Values estimated by a neural network for possibly hypothetical materials

With ML-r2SCAN+U, we obtain for Ni₃MnO₄ (space group C2/m, monoclinic) an elastic stiffness constant C66 of 92.5 GPa.
Calculations on PtCuIn (space group Pmc21) with ML-r2SCAN yield a crystal binding energy relative to isolated atoms of 4.35 eV atom⁻¹.
Calculations on Sr5CuSe4 (space group I4/mmm) with ML-r2SCAN+rVV10 yield a density of states at the Fermi level of 0.213 per eV per atom.
Calculations on Co₄H₁₀Pd₁₉ (space group Pm, monoclinic) with ML-r2SCAN yield an interband ε2 at 1 eV of 43.1.
Calculations on MoPt₉W₂ (space group Cmmm, orthorhombic) with ML-r2SCAN yield a mean acoustic wave velocity of 2.53 km/s.
Calculations on Ba₈AlZn₆Sn (space group Pmm2, orthorhombic) with ML-r2SCAN yield a predicted energy gap including spin-orbit interaction of 0.00 eV.
Calculations on Zr₂CAu (space group P6₃/mmc, hexagonal) with ML-r2SCAN yield an avg. Im ε_inter for λ from 800 to 2500 nm of 33.6.
With ML-r2SCAN, we obtain for YMgGa2 (space group P4/mmm) an interband ε2 at 2 eV of 33.1.